RT ML-estimated lattice thermal conductivity of AgMgN: 1.65 W m⁻¹ K⁻¹